Approximate values from a learned model for real and hypothetical materials (not simulated directly)

Crystal  Method  Remark  Result
Se-Te-Sb-Ge-Si glass (24 at.% Te, 21 at.% Sb, 17 at.% Ge and 13 at.% Si, balance Se)  ML-DFT-HSE06  a learned potential made the glass  predicted bandgap without tail states 1.57 eV
Te-As-S-Ge-Sb glass (27 at.% As, 19 at.% S, 18 at.% Ge and 7 at.% Sb, balance Te)  ML-DFT-HSE06  a learned potential made the glass  predicted bandgap without tail states 1.60 eV
aluminum yttrium tantalum oxide glass (Y/(Al+Y+Ta) = 0.35, Ta/(Al+Y+Ta) = 0.24)  ML-DFT-HSE06  a learned potential made the glass  predicted band gap (tail states included) 5.14 eV
amorphous Se44Al32Y13Ta11 oxynitride with 40% N  ML-DFT-HSE06  a learned potential made the glass  predicted band gap (tail states included) 3.41 eV
AlSiLaON glass (18.7 at.% Al, 18.3 at.% Si, 1.1 at.% La, 52.5 at.% O and 9.3 at.% N)  ML-DFT-HSE06  a learned potential made the glass  predicted band gap (tail states included) 4.65 eV
SiTaON glass (18.4 at.% Si, 13.3 at.% Ta, 64.9 at.% O and 3.4 at.% N)  ML-DFT-HSE06  a learned potential made the glass  predicted band gap (tail states included) 4.38 eV
ScMgSrON glass (19.6 at.% Sc, 19.1 at.% Mg, 9.1 at.% Sr, 41.8 at.% O and 10.5 at.% N)  ML-DFT-HSE06  a learned potential made the glass  predicted band gap (tail states included) 3.44 eV
TaAlLaON glass (25.3 at.% Ta, 6.3 at.% Al, 3.5 at.% La, 38.9 at.% O and 26 at.% N)  ML-DFT-r2SCAN  a learned potential made the glass  predicted band gap (tail states included) 2.57 eV
amorphous Ge44As25S31  ML-r2SCAN+D3  a learned potential made the glass  predicted bandgap without tail states 1.36 eV
aluminum silicon magnesium oxide glass (Si/(Al+Si+Mg) = 0.44, Mg/(Al+Si+Mg) = 0.1)  ML-DFT-r2SCAN  a learned potential made the glass  predicted band gap (tail states included) 4.40 eV
GeMgYON glass (21.4 at.% Ge, 11.3 at.% Mg, 6.2 at.% Y, 56.9 at.% O and 4.3 at.% N)  ML-DFT-r2SCAN  a learned potential made the glass  predicted band gap (tail states included) 3.33 eV
amorphous Si64Al23Y13 oxynitride with 23% N  ML-DFT-HSE06  a learned potential made the glass  predicted band gap (tail states included) 4.72 eV
amorphous Si81Sr12Al7 oxide  ML-DFT-HSE06  a learned potential made the glass  predicted band gap (tail states included) 5.60 eV
Te-Se-Ge-Sb glass (19 at.% Se, 11 at.% Ge and 10 at.% Sb, balance Te)  ML-r2SCAN+D3  a learned potential made the glass  predicted bandgap without tail states 1.02 eV
aluminum silicon lanthanum oxide glass (Si/(Al+Si+La) = 0.34, La/(Al+Si+La) = 0.21)  ML-DFT-HSE06  a learned potential made the glass  predicted band gap (tail states included) 5.57 eV
amorphous Sb32Ga17Te37Se14  ML-r2SCAN+D3  a learned potential made the glass  predicted bandgap without tail states 1.17 eV